ML-r2SCAN predicts that As2Mg2O8Sr in P-1 has an effective mass of electrons of 0.47 m_e.

ML-r²SCAN+rVV10 predicts that the Au3O56SbV20 (-111) surface in P-1 has a surface energy γ of 0.48 J/m2.